These calculated values have been blurred a little, so none is exact.

Density functional theory with approximate DFT-HSE06 puts the E_seg (relative to bulk Si0.5Ge0.5) for Cu as an interstitial at the interface of Si0.5Ge0.5 on Si(111) (1.95×10¹⁴ per cm²) (remark: another sort of site lies lower; the alloy is an ordered stand-in) at about -0.2 eV.
Next is the ZrSe3/ZrSe2 vdW heterojunction, where approximate r2SCAN+rVV10 with HSE06 band edges puts the conduction band offset of ZrSe3 with respect to ZrSe2 at 0.23 eV.
Note on a Nb_Hf-V_Hf pair in m-HfO2 (remark: the host may rearrange around Nb_Hf–v_Hf(+1); Nb_Hf–v_Hf can rearrange into a lower defect): (+/3-) level relative to the valence band maximum with approximate DFT-HSE06 is about 2.4 eV.
Next is copper in silver at 700 K, where approximate DFT-r2SCAN puts the Gibbs energy of GB segregation at about -0.05 eV.
Within approximate DFT-r2SCAN, the energy barrier for three-dimensional migration for diffusion of interstitial gold in rhombohedral AlLaO3 (R-3c, rhombohedral, +3 charge state) comes to about 3.01 eV.
